Machine-learning estimates, not calculations

surrogate r2SCAN+rVV10 run on monoclinic Cu2SiSe3 (010)/olivine-type Ca2GeO4 (010) finished: work of separation = 1.09 J/m²
surrogate r2SCAN+rVV10 run on hexagonal Mo2GaC (10-12)/tetragonal CsAgO (110) (remark: this method failed a lab check: work of separation) finished: work of separation = 1.11 J/m²